ML-r2SCAN+U predicts that Mn4V2Zn2CdO12 [P-1] has a spacing between the uppermost valence band and the next one of like spin of 0.02 eV.

ML-r2SCAN+U predicts that Ba3CrTa2O9 [C2/m] has a spacing between the uppermost valence band and the next one of like spin of 1.13 eV.

ML-r2SCAN+U predicts that Cd4FeMoO8 [C2/m] has a spacing between the uppermost valence band and the next one of like spin of 0.97 eV.

ML-r2SCAN+rVV10 predicts that Cs3Sr2VS6 [Imm2] has a spacing between the uppermost valence band and the next one of like spin of 0.02 eV.

ML-r2SCAN+rVV10 predicts that Rb4La3USe8 [R-3m] has a spacing between the uppermost valence band and the next one of like spin of 0.00 eV.

ML-r2SCAN gives BaCuCrSe3 [P2_1/m] a spacing between the uppermost valence band and the next one of like spin of 0.11 eV.

ML-r2SCAN+U+rVV10 predicts that KRu(TaH3)6(ClO4)2Cl2 [R-3] has a spacing between the uppermost valence band and the next one of like spin of 0.08 eV.

ML-r2SCAN+U predicts that MgCaMnWO6 [F-43m] has a spacing between the uppermost valence band and the next one of like spin of 0.01 eV.

ML-r2SCAN+U predicts that Mg9Mn2Cr6As6O38 [P-1] has a spacing between the uppermost valence band and the next one of like spin of 0.09 eV.

ML-r2SCAN+U gives MnCsF3 [Ama2] a spacing between the uppermost valence band and the next one of like spin of 0.01 eV.

ML-r2SCAN+U gives Ca2Co3BiO9 [Amm2] a spacing between the uppermost valence band and the next one of like spin of 0.02 eV.

ML-r2SCAN+U gives RbZnVF6 [Imma] a spacing between the uppermost valence band and the next one of like spin of 0.02 eV.

ML-r2SCAN+U gives NiGa2PoO6 [C2/c] a spacing between the uppermost valence band and the next one of like spin of 0.03 eV.

ML-r2SCAN predicts that Cs2HgCuH6 [P1] has a spacing between the uppermost valence band and the next one of like spin of 0.47 eV.

ML-r2SCAN+U gives Zn4CoRe2O12 [R-3m] a spacing between the uppermost valence band and the next one of like spin of 0.02 eV.

ML-r2SCAN+U gives Cu2YVO6 [Fm-3m] a spacing between the uppermost valence band and the next one of like spin of 0.00 eV.

ML-r2SCAN predicts that ZnMnTeO6 [P-31c] has a spacing between the uppermost valence band and the next one of like spin of 0.01 eV.

ML-r2SCAN predicts that Gd2(CN2)3 [R-3c] has a spacing between the uppermost valence band and the next one of like spin of 0.00 eV.

ML-r2SCAN+U predicts that CoNiSe2O8 [Cmce] has a spacing between the uppermost valence band and the next one of like spin of 0.03 eV.

ML-r2SCAN+U predicts that Ca7Tl4Fe4CuO20 [Cmc2_1] has a spacing between the uppermost valence band and the next one of like spin of 0.08 eV.

ML-r2SCAN predicts that 6H-Ba3CaRu2O9 has a spacing between the uppermost valence band and the next one of like spin of 0.00 eV.

ML-r2SCAN+U+rVV10 predicts that KMn4Tl3Sb4Br24 [P4/nmm] has a spacing between the uppermost valence band and the next one of like spin of 0.01 eV.

ML-r2SCAN+U gives LiNiV2O6 [C2/c] a spacing between the uppermost valence band and the next one of like spin of 0.01 eV.

ML-r2SCAN+rVV10 predicts that Na2NpSbTe4 [Cc] has a spacing between the uppermost valence band and the next one of like spin of 0.05 eV.

ML-r2SCAN+U gives Zr3MnBiAsO11 [P-1] a spacing between the uppermost valence band and the next one of like spin of 0.13 eV.

ML-r2SCAN+U gives MnIn2TeO8 [Cmmm] a spacing between the uppermost valence band and the next one of like spin of 0.25 eV.

ML-r2SCAN predicts that NaCu2AcF8 [I422] has a spacing between the uppermost valence band and the next one of like spin of 0.00 eV.

ML-r2SCAN+U predicts that LaGd15Cu16O48 [R32] has a spacing between the uppermost valence band and the next one of like spin of 0.01 eV.

ML-r2SCAN gives K2UMnCu2S5 [P2_1/c] a spacing between the uppermost valence band and the next one of like spin of 0.02 eV.

ML-r2SCAN+U gives Ba3SrPa2Mo2O12 [Fm-3m] a spacing between the uppermost valence band and the next one of like spin of 0.02 eV.

ML-r2SCAN+U gives Sr6IrIn(FeO3)6 [P-1] a spacing between the uppermost valence band and the next one of like spin of 0.09 eV.

ML-r2SCAN+U gives Cu4MnSnO6 [C2] a spacing between the uppermost valence band and the next one of like spin of 0.02 eV.